Estimates for ideal, clean interfaces

Formula & Theory & Remark & Result \\
\hline
NbIr₃(110) deposited on AlAs(110) & estimated r²SCAN+rVV10 & this method failed a lab check: work of separation & ideal work of separation (W_sep) 3.74 J/m^2 \\
Fm-3m Cu(111) on Pm-3m Pd3Sn(100) & estimated r²SCAN+rVV10 & - & ideal work of separation (W_sep) 3.49 J/m^2 \\
HfGe₂(001) deposited on NiB(110) & estimated r²SCAN+rVV10 & - & ideal work of separation (W_sep) 2.89 J/m^2 \\
Cu(111) deposited on BiI₃(0001) & estimated r²SCAN+rVV10 & this method failed a lab check: work of separation & ideal work of separation (W_sep) 0.57 J/m^2 \\
Pmmn CuTe(001) on P63/mmc Lu(10-11) & estimated r²SCAN+rVV10 & - & ideal work of separation (W_sep) 2.26 J/m^2 \\
Pm-3m SrMg(110) on R-3m KNdS2(0001) & estimated r²SCAN+rVV10 & this method failed a lab check: work of separation & ideal work of separation (W_sep) 0.22 J/m^2 \\
Gd₂BiO₂(001) deposited on TaB(111) & estimated r²SCAN+rVV10 & - & ideal work of separation (W_sep) 2.71 J/m^2 \\
P-3m1 HfTe2(0001) on F-43m AlAs(111)A & estimated r²SCAN+rVV10 & this method failed a lab check: work of separation & ideal work of separation (W_sep) 0.55 J/m^2 \\
YB₂(101̄1) deposited on Ti₅Si₄(101) & estimated r²SCAN+rVV10 & - & ideal work of separation (W_sep) 2.82 J/m^2 \\
Ni₃N(0001) deposited on In(110) & estimated r²SCAN+rVV10 & - & ideal work of separation (W_sep) 2.84 J/m^2 \\
Fd-3m LaNi2(100) on Fm-3m MnS(100) & estimated r²SCAN+rVV10 & this method failed a lab check: work of separation & ideal work of separation (W_sep) 1.78 J/m^2 \\
B(011̄2) deposited on Ba₂ZnSb₂(010) & estimated r²SCAN+rVV10 & - & ideal work of separation (W_sep) 1.39 J/m^2 \\
Ca(111) on TiB(210) (FeB structure) & estimated r²SCAN+rVV10 & this method has passed no lab check, and failed one on pairs that react & separation work 2.13 J/m^2 \\
P4/mbm V3B2(110) on P21 Te2O5(100) & estimated r²SCAN+rVV10 & this method failed a lab check: work of separation & ideal work of separation (W_sep) 5.99 J/m^2 \\
Tm(101̄0) deposited on La₁₀Si₈O₃(101̄0) & estimated r²SCAN+rVV10 & - & ideal work of separation (W_sep) 2.22 J/m^2 \\
SrSnO₃(010) deposited on GaP(110) & estimated r²SCAN+rVV10 & - & ideal work of separation (W_sep) 1.17 J/m^2 \\
Al₂O₃(100) (β-gallia structure)–Ga(010) interface & estimated r²SCAN+rVV10 & this method failed a lab check: a work of adhesion's change between two substrates & separation work 0.33 J/m^2 \\
Re(0001) deposited on HgIn(101̄4) & estimated r²SCAN+rVV10 & - & ideal work of separation (W_sep) 2.31 J/m^2 \\
Mg(101̄0) deposited on K₂PdCl₄(100) & estimated r²SCAN+rVV10 & this method failed a lab check: work of separation & ideal work of separation (W_sep) 0.69 J/m^2 \\
ZnSiO₃(100) deposited on SrGeTeO₆(0001) & estimated r²SCAN+rVV10 & - & ideal work of separation (W_sep) 1.94 J/m^2 \\
Nb₃Sn(100) deposited on Pt₂Si₃(101̄0) & estimated r²SCAN+rVV10 & - & ideal work of separation (W_sep) 3.54 J/m^2 \\
Ta-terminated TaN(0001) (tungsten carbide structure)–Pt(111) interface & estimated r²SCAN+rVV10 & this method has passed no lab check, and failed one on pairs that react & separation work 6.36 J/m^2 \\
AlSb(111)B deposited on CaGa₄O₇(201̄) & estimated r²SCAN+rVV10 & - & ideal work of separation (W_sep) 2.19 J/m^2 \\
Fe(100) deposited on V₂C(110) & estimated r²SCAN+rVV10 & - & ideal work of separation (W_sep) 4.94 J/m^2 \\